ML estimates for materials that may not exist (not simulated directly)

Y3ONS2 [C2/m], C on N's site by ML-r2SCAN with HSE06 band edges (remark: further charges may be stable) => transition level ε(+/0) measured down from the CBM 2.09 eV
K4NaErNi4WO12 [P21] by ML-r2SCAN+U (remark: 4f moments left out) => max. atomic-sphere spin moment ms 1.46 Bohr magnetons